{"formula": "junction between GaSb₀.₈₁₂₅As₀.₁₈₇₅ and Si₀.₀₆₂₅Ge₀.₈₇₅Sn₀.₀₆₂₅ (substrate: In₀.₂₃₂Ga₀.₇₆₈As(001))", "xc": "ML-HSE06 + SOC", "remark": "this method failed a lab check", "valence band offset (GaAs₀.₁₈₇₅Sb₀.₈₁₂₅ relative to Si₀.₀₆₂₅Ge₀.₈₇₅Sn₀.₀₆₂₅) [eV]": 0.22}
{"formula": "Ba₂Zn₃(112)", "sg": "No. 71", "xc": "ML-r²SCAN", "work function Φ [eV]": 2.51}
{"formula": "amorphous Ta51Al44La5 oxide", "xc": "ML-r2SCAN+rVV10", "remark": "a learned potential made the glass", "mass density [g/cc]": 6.14}
{"formula": "junction between β-Sc₀.₅Al₁.₅O₃ and β-Ga₁.₅Al₀.₅O₃ (substrate: β-Ga₂O₃(−201))", "xc": "an ML model of a dielectric-dependent hybrid + SOC", "remark": "this method failed a lab check", "conduction band offset (β-Al₀.₅Ga₁.₅O₃ relative to β-Al₁.₅Sc₀.₅O₃) [eV]": -1.29}
{"formula": "YHTe", "sg": "P-6m2", "xc": "ML-r²SCAN", "static dielectric constant": 15.4}
{"formula": "CuGe₆H₁₂N₂O₄", "sg": "No. 14", "xc": "ML-r2SCAN+rVV10", "effective mass of holes [m₀]": 8.3}
{"formula": "Al₂Se₂SrTe₂", "sg": "No. 66", "xc": "ML-HSE06", "ε∞": 5.65}
{"formula": "BaO₄Ti(213)", "sg": "No. 88", "xc": "ML-r²SCAN", "γ_surf [J m⁻²]": 0.63}
{"formula": "Al₄Sn₂Y₃", "sg": "No. 12", "xc": "ML-r²SCAN", "E_form [eV/atom]": -0.56}
{"formula": "Al₃NiY₁₀(10-10)", "sg": "No. 194", "xc": "ML-r²SCAN", "work function Φ [eV]": 3.14}
{"formula": "O₁₁Se₂Ta₂", "sg": "No. 15", "xc": "ML-r²SCAN", "average electron effective mass [m₀]": 1.15}
{"formula": "C₁₀H₈CaF₄O₆", "sg": "No. 15", "xc": "ML-r2SCAN+rVV10", "effective mass of holes [m₀]": 12.8}